Calculated results with some random noise added

- titanium disilicide (TiSi<sub>2</sub>) (Fddd), interstitial carbon (C<sub>i</sub>) diffusion, C54: approximate r²SCAN migration barrier along [1 0 0] 0.63 eV
- baddeleyite-type hafnium oxide, Sc<sub>Hf</sub>-V<sub>O</sub> complex: approximate HSE06 (-/2-) level relative to the valence band maximum 5.77 eV
- C (Fd-3m), Be on C's site next to Be on C's site: approximate HSE06 pairing energy for E<sub>F</sub> = E<sub>v</sub> + E<sub>g</sub>/2 (energy released on pairing) 1.81 eV
- gallium nitride (GaN), Ge<sub>Ga</sub>-F<sub>i</sub> complex: approximate HSE06 (remark: F_i can rearrange into a lower defect) pairing energy for n-type limit, E<sub>F</sub> = E<sub>c</sub> (energy released on pairing) 0.88 eV